Estimates for ideal, clean interfaces

crystal & theory & remark & work of separation (WoS) [J m-2] \\
\hline
I4/mcm CoSn₂ (101)/I4̄2d ZnCN₂ (110) & ML-estimated r²SCAN+rVV10 & this method failed a lab check: work of separation & 0.47 \\
Fd3̄m Bi₂Ir₂O₇ (111)/Fm3̄m Cs₂SnCl₆ (111) & ML-estimated r²SCAN+rVV10 & this method failed a lab check: work of separation & 0.73 \\